Machine-learning estimates for real and hypothetical materials.

According to ML-r2SCAN, tetragonal LiRuZn (P4/nmm) has a cohesive energy of 3.18 eV/atom.
At the ML-r2SCAN+rVV10 level, Rb2CaBr4 (I4/mmm) shows a cohesive energy of 3.49 eV/atom.
According to ML-r2SCAN+rVV10, PtMg3 (P-6m2) has a cohesive energy of 3.46 eV/atom.
At the ML-r2SCAN level, CaGa2Al6 (P4/mmm) shows a cohesive energy of 3.40 eV/atom.
According to ML-r2SCAN, triclinic Ca2CeTiO6 (P-1) has a cohesive energy of 6.46 eV/atom.
According to ML-r2SCAN, trigonal Ta2Ti3Ni22Sb3 (P3m1) has a cohesive energy of 5.00 eV/atom.
At the ML-r2SCAN+rVV10 level, Mg2PbSeO5 (Cm) shows a cohesive energy of 4.50 eV/atom.
According to ML-r2SCAN, Ra10Sr3Ir5Pb2Se30 (I4mm) has a cohesive energy of 4.06 eV/atom.
At the ML-r2SCAN+rVV10 level, C20H20N6NiO10 (P-1) shows a cohesive energy of 5.02 eV/atom.
According to ML-r2SCAN, tetragonal Mg6Sc10Ge3Ru15C6 (I4122) has a cohesive energy of 5.56 eV/atom.
According to ML-r2SCAN+rVV10, trigonal TlNb3F18 (P-3) has a cohesive energy of 4.87 eV/atom.
At the ML-r2SCAN level, triclinic Co5Si9P (P-1) shows a cohesive energy of 4.95 eV/atom.
According to ML-r2SCAN, monoclinic Sr3Ag3Sn8 (C2/m) has a cohesive energy of 3.19 eV/atom.
According to ML-r2SCAN+rVV10, Rb2IrICl5 (I4mm) has a cohesive energy of 3.31 eV/atom.
According to ML-r2SCAN, monoclinic Mg3Nb4O14 (P21/c) has a cohesive energy of 6.12 eV/atom.
At the ML-r2SCAN level, tetragonal CeTi12Pd6Rh2S36 (P4/mmm) shows a cohesive energy of 4.75 eV/atom.
According to ML-r2SCAN, monoclinic Ta2TeO8 (Cm) has a cohesive energy of 5.95 eV/atom.
According to ML-r2SCAN, MgTi2Bi12Pd18 (P4/mmm) has a cohesive energy of 3.74 eV/atom.
According to ML-r2SCAN, orthorhombic Zn2FeO4 (Cmce) has a cohesive energy of 4.19 eV/atom.
At the ML-r2SCAN+rVV10 level, trigonal CsK2PrSb2O6 (P-3m1) shows a cohesive energy of 4.62 eV/atom.
According to ML-r2SCAN, orthorhombic Ti2AlCo11Hg2 (Pmc21) has a cohesive energy of 4.20 eV/atom.
According to ML-r2SCAN, hexagonal Hf3CrFe3Ge2 (P-62m) has a cohesive energy of 5.30 eV/atom.
At the ML-r2SCAN level, trigonal TiIrSe4 (P-3m1) shows a cohesive energy of 4.45 eV/atom.
According to ML-r2SCAN, Na2TlInF6 (R3) has a cohesive energy of 3.88 eV/atom.
At the ML-r2SCAN level, rhombohedral Pb4MgS5 (R-3m) shows a cohesive energy of 3.57 eV/atom.
According to ML-r2SCAN, Ti2Ni9Pd (P4/mmm) has a cohesive energy of 4.87 eV/atom.
At the ML-r2SCAN level, monoclinic Y2RhO6 (P21/c) shows a cohesive energy of 5.78 eV/atom.
At the ML-r2SCAN+rVV10 level, monoclinic Cs2KScCl6 (P2/m) shows a cohesive energy of 3.92 eV/atom.
At the ML-r2SCAN level, trigonal LiScSeS (P3m1) shows a cohesive energy of 4.65 eV/atom.
At the ML-r2SCAN level, Ir2Pd2Mn3 (C2/m) shows a cohesive energy of 4.91 eV/atom.
At the ML-r2SCAN level, tetragonal CaLa2YNi (P4/mmm) shows a cohesive energy of 3.81 eV/atom.
At the ML-r2SCAN level, trigonal YHfAg2Sn2 (P3m1) shows a cohesive energy of 4.18 eV/atom.